Surrogate-model predictions

1. α-quartz GeO2 (P3_121, no. 152), migration of the vanadium interstitial, neutral charge state: ML-predicted HSE06 hybrid DFT migration barrier 0.79 eV